Estimates, from a fitted model

At 300 K, Sb2S0.19Se2.81 has an ML-estimated band gap of 1.2 eV.
At 300 K, CSi4 has an ML-estimated T_m of 1543 K.
At 300 K, K0.97Na0.03O8W2Y has an ML-estimated total thermal conductivity of 3.07 W/m·K.
At 300 K, Cs4CdBr6 has an ML-estimated formation enthalpy of -1.84 eV/atom.
At 300 K, RbIn2Br7 has an ML-estimated band gap of 3.0 eV.
At 300 K, CrSi2AgO6 has an ML-estimated linear coefficient of thermal expansion of 6.3 10⁻⁶/K.
At 300 K, CeS3Sc has an ML-estimated band gap of 1.5 eV.
At 300 K, LiNb0.84Ta0.16O3 has an ML-estimated highest phonon frequency of 25.2 THz.
At 300 K, SeNi3 has an ML-estimated specific electrical resistance of 41.7 microhm-centimetres.
At 300 K, CeNiP has an ML-estimated total thermal conductivity of 3.42 W/m·K.
At 300 K, Sr3P2Se8 has an ML-estimated highest phonon frequency of 14.6 THz.
At 300 K, Li6YAl3O9 has an ML-estimated band gap of 6.5 eV.
At 300 K, LiRuPHO5 has an ML-estimated optical refractive index of 2.05.
At 300 K, Ta3S has an ML-estimated T_m of 2250 K.
At 300 K, Eu0.95Ce0.05YbCuS3 has an ML-estimated band gap of 1.3 eV.
At 300 K, Eu6Fe4Si5 has an ML-estimated bulk modulus of 45.5 GPa.